Estimates, from a fitted model

Update: Al₂UIr₃ ML-estimated volume per atom is 15.5 Å³.